Machine-learning estimates, not calculations

At the ML-predicted r2SCAN+rVV10 level, the bct In(110)/tetragonal CdSnAs2(110) interface (remark: this method failed a lab check: work of separation) shows a work of separation of 0.95 J m⁻².

According to ML-predicted r2SCAN+rVV10, I4/mcm Co2B(110) on R-3m Sr2NI(10-14) (remark: this method failed a lab check: work of separation) has a work of separation of 1.42 J m⁻².

At the ML-predicted r2SCAN+rVV10 level, the full-Heusler Co2FeSi(110)/hexagonal K3As(10-10) interface (remark: this method failed a lab check: work of separation) shows a work of separation of 1.1 J m⁻².

According to ML-predicted r2SCAN+rVV10, the 413 MAX phase AlTi4N3(0001)/tetragonal ZrSiSe(001) interface has a work of separation of 2.72 J m⁻².

According to ML-predicted r2SCAN+rVV10, Pm-3m HoHg(110) on I4/mmm In(101) has a work of separation of 1.69 J m⁻².

According to ML-predicted r2SCAN+rVV10, the tetragonal Hf5Te4(100)/anosovite-type Ta3N5(001) interface (remark: this method failed a lab check: work of separation) has a work of separation of 1.35 J m⁻².

At the ML-predicted r2SCAN+rVV10 level, K(110) on TiC(001) (rock salt structure) (remark: this method has passed no lab check, and failed one on pairs that react) shows a work of separation of 0.66 J m⁻².

According to ML-predicted r2SCAN+rVV10, NiAl(110) on top of AlF3(01−12) (rhombohedral trifluoride structure) (remark: this method failed a lab check: a work of adhesion's change between two substrates) has a work of separation of 0.39 J m⁻².